Surrogate-model predictions

| compound | theory | remark | work of separation [J m-2] |
|---|---|---|---|
| Pnma SrHfO3(010) on P4/nmm AcOCl(001) | estimated r²SCAN+rVV10 | - | 0.8 |
| ThGe(100) (Fm$\bar{3}$m) grown on V(111) (Im$\bar{3}$m) | estimated r²SCAN+rVV10 | - | 2.9 |
| PtSn(10$\bar{1}$1) (P6$_3$/mmc) grown on PtIn$_2$(111) (Fm$\bar{3}$m) | estimated r²SCAN+rVV10 | - | 2.1 |
| WB$_2$(0001) (P6$_3$/mmc) grown on Co$_2$AlSi$_2$(0001) (P$\bar{3}$m1) | estimated r²SCAN+rVV10 | - | 4.6 |
| Cr$_5$B$_3$(112) (I4/mcm) grown on ScPdSb(110) (F$\bar{4}$3m) | estimated r²SCAN+rVV10 | this method failed a lab check: work of separation | 3 |
| P21/c As2Se3(010) on Cmcm SnSe(010) | estimated r²SCAN+rVV10 | - | 0.4 |
| YF$_3$(101) (Pnma) grown on MgAl$_2$Se$_4$(0001) (R$\bar{3}$m) | estimated r²SCAN+rVV10 | - | 0.3 |
| PbBi$_2$S$_4$(001) (Pnma) grown on LaCuOS(001) (P4/nmm) | estimated r²SCAN+rVV10 | - | 1.1 |
| interface between Hf(0001) and MnP-type NiSi(011) | estimated r²SCAN+rVV10 | this method has passed no lab check, and failed one on pairs that react | 4.2 |
| Co$_2$MnGe(100) (Fm$\bar{3}$m) grown on Rh(100) (Fm$\bar{3}$m) | estimated r²SCAN+rVV10 | - | 5.1 |
| V$_3$B$_4$(001) (Immm) grown on W(110) (Im$\bar{3}$m) | estimated r²SCAN+rVV10 | - | 5.2 |
| interface between Rh(111) and C40-type TaSi$_2$(10$\bar{1}$1) | estimated r²SCAN+rVV10 | this method has passed no lab check, and failed one on pairs that react | 4.7 |
| P-31c Ti3O(10-10) on P213 PdGa(100) | estimated r²SCAN+rVV10 | - | 3.3 |
| Ni$_2$In$_3$(0001) (P$\bar{3}$m1) grown on MoP(0001) (P$\bar{6}$m2) | estimated r²SCAN+rVV10 | - | 3.3 |
| Ag$_3$Sn(001) (Pmmn) grown on Te(10$\bar{1}$0) (P3$_1$21) | estimated r²SCAN+rVV10 | this method failed a lab check: work of separation | 0.6 |
| I41/a ZrGeO4(001) on P-3m1 MgI2(0001) | estimated r²SCAN+rVV10 | - | 0.3 |
| UO$_3$(100) (Pm$\bar{3}$m) grown on InAs(110) (F$\bar{4}$3m) | estimated r²SCAN+rVV10 | - | 0.6 |
| NbGe$_2$(10$\bar{1}$0) (P6$_2$22) grown on VH$_2$(111) (Fm$\bar{3}$m) | estimated r²SCAN+rVV10 | - | 2.1 |
| PdAs$_2$(110) (Pa$\bar{3}$) grown on SmRh(110) (Pm$\bar{3}$m) | estimated r²SCAN+rVV10 | - | 2.7 |
| FeSn(20$\bar{2}$1) (P6/mmm) grown on ZnCN$_2$(110) (I$\bar{4}$2d) | estimated r²SCAN+rVV10 | this method failed a lab check: work of separation | 0.5 |
| Nb(110) (Im$\bar{3}$m) grown on ZrO$_2$(100) (P4$_2$/nmc) | estimated r²SCAN+rVV10 | this method failed a lab check: work of separation | 2 |
| BaAg$_5$(11$\bar{2}$1) (P6/mmm) grown on Ga$_2$O$_3$(01$\bar{1}$2) (R$\bar{3}$c) | estimated r²SCAN+rVV10 | this method failed a lab check: work of separation | 1.2 |
| Cu$_{15}$Si$_4$(110) (I$\bar{4}$3d) grown on AlF$_3$(10$\bar{1}$4) (R$\bar{3}$c) | estimated r²SCAN+rVV10 | this method failed a lab check: work of separation | 0.5 |
| Hf$_3$Si$_2$(111) (P4/mbm) grown on MoP$_2$(010) (Cmc2$_1$) | estimated r²SCAN+rVV10 | - | 3.5 |